Properties predicted by machine learning (not calculations)

We ran ML-DD-RSH-CAM on O vacancy in Y3PuZn2O9 (space group Imma) (remark: further charges may be stable) and found that its E(+/0) - E_VBM is 3.20 eV. We ran ML-r2SCAN+rVV10 with HSE06 band edges on Mo on Te's site in MgMoTeO6 (space group P21212) (remark: further charges may be stable) and found that its E(+/0) - E_VBM is 2.62 eV. When a N-on-Ga antisite defect (NGa) in ScGa7N8 (space group Cm) is calculated with ML-HSE06 (remark: further charges may be stable), the E(+/0) - E_VBM is 1.78 eV. When Te-site Br (BrTe) in Ra3SrTe4 (space group Cmmm) is calculated with ML-HSE06 (remark: further charges may be stable), the E(+/0) - E_VBM is 2.44 eV. When a vacancy on the Sn sublattice (VSn) in SrAg2SnS4 (space group P3121) is calculated with ML-r2SCAN with HSE06 band edges (remark: further charges may be stable), the E(+/0) - E_VBM is 0.51 eV. We ran ML-r2SCAN with HSE06 band edges on vanadium-site Si (Si_V) in CuMgVO4 (space group Cmcm) (remark: further charges may be stable) and found that its E(+/0) - E_VBM is 0.35 eV. When Cl on Se's site in Cu3NbSe2S2 (space group Cmm2) is calculated with ML-r2SCAN with HSE06 band edges (remark: further charges may be stable), the E(+/0) - E_VBM is 1.52 eV. When Sb-site Si (SiSb) in SbO(AsO4) (space group P212121) is calculated with ML-DD-RSH-CAM (remark: further charges may be stable), the E(+/0) - E_VBM is 2.39 eV. When As-site Se (SeAs) in CaAs2O6 (space group P-31m) is calculated with ML-DD-RSH-CAM (remark: further charges may be stable), the E(+/0) - E_VBM is 5.37 eV. When Mg vacancy in MgZrPd2Sb2 (space group I-42d) is calculated with ML-r2SCAN with HSE06 band edges (remark: further charges may be stable), the E(+/0) - E_VBM is 0.01 eV. We ran ML-r2SCAN with HSE06 band edges on K on the Rb site in ordered K1.25Rb0.75MoO4 (space group P1) (remark: further charges may be stable) and found that its E(+/0) - E_VBM is 1.15 eV. When a vacancy on the Cl sublattice (VCl) in SrBiO2Cl (space group Cmcm) is calculated with ML-HSE06 (remark: further charges may be stable), the E(+/0) - E_VBM is 3.37 eV. When In-site Sn (SnIn) in AgIn2AsS2 (space group I-4m2) is calculated with ML-HSE06 (remark: further charges may be stable), the E(+/0) - E_VBM is 0.77 eV. When a S-on-Si antisite defect (SSi) in RbAuSiS3 (space group C2/m) is calculated with ML-r2SCAN with HSE06 band edges (remark: further charges may be stable), the E(+/0) - E_VBM is 0.51 eV. We ran ML-r2SCAN+rVV10 with HSE06 band edges on a vacancy on the Ge sublattice (VGe) in Ag2BeGeSe4 (space group I-4) (remark: further charges may be stable) and found that its E(+/0) - E_VBM is 0.57 eV.